Surrogate-model predictions

According to ML-estimated r2SCAN+rVV10, a film of face-centered cubic Rh (111) on cubic CaTe (100) (remark: this method failed a lab check: work of separation) has a separation work of 1.6 J/m^2.

At the ML-estimated r2SCAN+rVV10 level, a film of tetragonal CoSn<sub>2</sub> (110) on hexagonal MoC (10-10) shows a separation work of 2.99 J/m^2.

At the ML-estimated r2SCAN+rVV10 level, P6/mmm SrAg5(10-10) on C2/m CoGe(100) shows a separation work of 1.93 J/m^2.

According to ML-estimated r2SCAN+rVV10, a film of bct In (110) on tetragonal CaMoO<sub>4</sub> (001) (remark: this method failed a lab check: work of separation) has a separation work of 0.39 J/m^2.